Machine-learning estimates, not calculations

cubic FeCo(110)/orthorhombic Pd<sub>2</sub>B(101) interface; ML-predicted r²SCAN+rVV10; interfacial work of separation 3.81 J/m2
Fm-3m K2Se(111) on Ibam SiS2(100); ML-predicted r²SCAN+rVV10; interfacial work of separation 0.18 J/m2
Immm Ti3B4(001) on F-43m BN(110); ML-predicted r²SCAN+rVV10 (remark: this method failed a lab check: work of separation); interfacial work of separation 2.45 J/m2
B2 PrCd(100)/TiO<sub>2</sub>(112) (I4<sub>1</sub>/amd) interface; ML-predicted r²SCAN+rVV10 (remark: this method failed a lab check: work of separation); interfacial work of separation 2.44 J/m2
hexagonal Ta<sub>2</sub>AlC(0001)/inverse perovskite Ti<sub>3</sub>InN(111) interface; ML-predicted r²SCAN+rVV10; interfacial work of separation 5.28 J/m2
hexagonal Re(10-11)/trigonal SrMg<sub>2</sub>Bi<sub>2</sub>(0001) interface; ML-predicted r²SCAN+rVV10 (remark: this method failed a lab check: work of separation); interfacial work of separation 1.86 J/m2
cubic ThN(100)/orthorhombic SrSn(010) interface; ML-predicted r²SCAN+rVV10; interfacial work of separation 0.83 J/m2
P63/mmc Pt2Si3(0001) on R-3m YOF(01-12); ML-predicted r²SCAN+rVV10 (remark: this method failed a lab check: work of separation); interfacial work of separation 1.74 J/m2